Rough figures, taken from calculations and perturbed at random.

For the 2D heterostructure BN/SnSe2 (remark: this method failed a lab check: barrier for holes), we find the approximate r²SCAN+rVV10 with HSE06 band edges valence band step from the top layer to the bottom layer to be 0.37 eV.
If approximate r²SCAN+rVV10 with HSE06 band edges is used for the 2D heterostructure SnS2/PbI2 (remark: this method failed a lab check: barrier for holes), the resulting valence band step from the top layer to the bottom layer is about 1.15 eV.
Approximate r²SCAN+rVV10 with HSE06 band edges | the 2D heterostructure MgAl2Se4/GaS (remark: this method failed a lab check: barrier for holes) | valence band step from the top layer to the bottom layer | -1.5 eV
For the 2D heterostructure ZrSSe/ZrSe2 (remark: this method failed a lab check: barrier for holes), the valence band step from the top layer to the bottom layer expected from approximate r²SCAN+rVV10 with HSE06 band edges is 0.2 eV.
The table lists the approximate r²SCAN+rVV10 with HSE06 band edges valence band step from the top layer to the bottom layer for the 2D heterostructure GeH/antimonene (remark: this method failed a lab check: barrier for holes) as 0.10 eV.
Checked the approximate r²SCAN+rVV10 with HSE06 band edges valence band step from the top layer to the bottom layer for the 2D heterostructure ZrSeS/MoSTe (remark: unreliable, as it has next to no gap; this method failed a lab check: barrier for holes) and got about 0.89 eV.
With the approximate r²SCAN+rVV10 with HSE06 band edges functional, the valence band step from the top layer to the bottom layer for the 2D heterostructure BiTeBr/ZrS2 (remark: this method failed a lab check: barrier for holes) works out to -0.41 eV.
At the approximate r²SCAN+rVV10 with HSE06 band edges level, the valence band step from the top layer to the bottom layer for HfS2 on MgAl2Se4 (remark: this method failed a lab check: barrier for holes) is about 1.7 eV.
With the approximate r²SCAN+rVV10 with HSE06 band edges functional, the valence band step from the top layer to the bottom layer for the 2D heterostructure GeH/MoSSe (remark: this method failed a lab check: barrier for holes) works out to about -0.4 eV.
At the approximate r²SCAN+rVV10 with HSE06 band edges level, the valence band step from the top layer to the bottom layer for the 2D heterostructure PtTe2/MoxW1−xTe2 (x = 0.25) (remark: this method failed a lab check: barrier for holes) is about -0.41 eV.
The short answer is that the approximate r²SCAN+rVV10 with HSE06 band edges valence band step from the top layer to the bottom layer for the 2D heterostructure BiClTe/GaSe (remark: this method failed a lab check: barrier for holes) is -1.1 eV.
With the approximate r²SCAN+rVV10 with HSE06 band edges functional, the valence band step from the top layer to the bottom layer for the 2D heterostructure WTeSe/MoSe2 (remark: this method failed a lab check: barrier for holes) works out to -0.4 eV.
Our approximate r²SCAN+rVV10 with HSE06 band edges estimate of the valence band step from the top layer to the bottom layer for the 2D heterostructure MoSSe/PtSe2 (remark: this method failed a lab check: barrier for holes) is about -0.12 eV.
